Estimated by a model fitted to DFT

alpha-Al2O3 (space group R-3c), C on Al's site next to Te on O's site
functional: estimated HSE06
remark: shallow levels aren't counted
trap level Et − Ev (−/0): 5.04 eV

monoclinic Ga2O3, complex of a gallium self-interstitial and a vanadium interstitial
functional: ML-estimated HSE06
remark: shallow levels aren't counted
trap level Et − Ev (3+/4+): 2.73 eV

baddeleyite (ZrO2), Li_Zr-Ta_Zr
functional: ML-HSE06
remark: shallow levels aren't counted
trap level Et − Ev (+/2+): 0.57 eV

wurtzite BeO (space group P63mc, #186), Ti_Be-Ti_Be
functional: ML-estimated HSE06
remark: shallow levels aren't counted
trap level Et − Ev (4−/3−): 9.45 eV

4H-SiC, Mg_Si-Cu_i
functional: ML-predicted HSE06
remark: shallow levels aren't counted
trap level Et − Ev (0/+): 0.29 eV

Si, Mn_i-N_i
functional: surrogate HSE06
remark: shallow levels aren't counted
trap level Et − Ev (0/+): 0.6 eV

bixbyite In2O3 (space group Ia-3), F on O's site next to Li on In's site
functional: ML-predicted HSE06
remark: shallow levels aren't counted
trap level Et − Ev (−/0): 0.92 eV

monoclinic HfO2, Si_Hf-Mn_i
functional: surrogate HSE06
remark: shallow levels aren't counted
trap level Et − Ev (0/+): 3.66 eV

C (space group Fd-3m), Sc on C's site next to Zn on C's site
functional: ML-estimated HSE06
remark: shallow levels aren't counted
trap level Et − Ev (0/+): 0.92 eV

GaAs, Hf_Ga-Cu_i
functional: ML-HSE06
remark: shallow levels aren't counted
trap level Et − Ev (0/2+): 0.93 eV

MgO (space group Fm-3m), Cd on Mg's site next to interstitial Fe
functional: ML-predicted HSE06
remark: shallow levels aren't counted
trap level Et − Ev (2+/3+): 1.36 eV

beta-Si3N4, C_i-Li_i
functional: ML-HSE06
remark: shallow levels aren't counted
trap level Et − Ev (0/+): 2.53 eV